{"compound": "MnIF", "space_group": "P2_1/c", "method": "ML-r²SCAN+U+rVV10", "hole effective mass [m₀]": 1.57}
{"compound": "Bi2CeCa4K2I6Cl2", "space_group": "P1", "method": "ML-r²SCAN+rVV10", "hole effective mass [m₀]": 2.35}
{"compound": "Li4TeO5", "space_group": "P-1", "method": "ML-r²SCAN", "hole effective mass [m₀]": 4.6}
{"compound": "Sr4PSe2I", "space_group": "I4/mmm", "method": "ML-r²SCAN+rVV10", "hole effective mass [m₀]": 0.84}
{"compound": "C11H7N", "space_group": "P2_1", "method": "ML-r²SCAN+rVV10", "hole effective mass [m₀]": 5.7}
{"compound": "C9H14F6N3P", "space_group": "P-1", "method": "ML-r²SCAN+rVV10", "hole effective mass [m₀]": 7.8}
{"compound": "C18H22NiO14", "space_group": "P-1", "method": "ML-r²SCAN+rVV10", "hole effective mass [m₀]": 8.0}
{"compound": "Ga3Ac3Ca2SrSe12", "space_group": "I-4", "method": "ML-r²SCAN", "hole effective mass [m₀]": 0.89}
{"compound": "Na3Cu3O4", "space_group": "P-1", "method": "ML-r²SCAN+U", "hole effective mass [m₀]": 4.6}
{"compound": "NiZnGeO4", "space_group": "Cmcm", "method": "ML-r²SCAN+U", "hole effective mass [m₀]": 2.16}
{"compound": "CaMg15C8 (calcium magnesium carbide)", "space_group": "F-43m", "method": "ML-r²SCAN", "hole effective mass [m₀]": 1.31}
{"compound": "Hf2TiO5 (hafnium titanium oxide)", "space_group": "Pca2_1", "method": "ML-r²SCAN", "hole effective mass [m₀]": 4.7}
{"compound": "Sn4Cl7F", "space_group": "R-3m", "method": "ML-r²SCAN+rVV10", "hole effective mass [m₀]": 2.49}
{"compound": "La2YAlTe6Mo3S7", "space_group": "C2/c", "method": "ML-r²SCAN+rVV10", "hole effective mass [m₀]": 2.57}
{"compound": "Sr3Cs6GeBr8Cl6", "space_group": "P-1", "method": "ML-r²SCAN+rVV10", "hole effective mass [m₀]": 12.3}
{"compound": "BiCu2YSr2O7", "space_group": "Ima2", "method": "ML-r²SCAN+U", "hole effective mass [m₀]": 0.51}
{"compound": "Mn24HfSi7O32F16", "space_group": "Cm", "method": "ML-r²SCAN+U", "hole effective mass [m₀]": 12.2}
{"compound": "AlLiB9C2", "space_group": "Imma", "system": "carriers: holes", "method": "ML-HSE06 with spin-orbit coupling where it matters, averaged at 300 K, over all directions", "⟨mh*⟩ (HSE06) [m₀]": 0.81}
{"compound": "HgCdZn2S4 (mercury cadmium zinc sulfide)", "space_group": "I-42m", "method": "ML-r²SCAN, averaged at 300 K, over all directions", "avg. mh* [m₀]": 0.81}
{"compound": "Na3Pm2Os6Br30 (sodium promethium osmium bromide)", "space_group": "P-1", "method": "ML-r²SCAN+rVV10", "hole effective mass [m₀]": 8.6}
{"compound": "NaAgThBr6", "space_group": "P-1", "method": "ML-r²SCAN+rVV10", "hole effective mass [m₀]": 4.1}
{"compound": "Na2AsH", "space_group": "P-1", "method": "ML-r²SCAN", "hole effective mass [m₀]": 1.32}
{"compound": "Sr6Zn7H26", "space_group": "C2/m", "method": "ML-r²SCAN", "hole effective mass [m₀]": 1.41}
{"compound": "F-type samarium disilicate", "method": "ML-r²SCAN", "hole effective mass [m₀]": 11.8}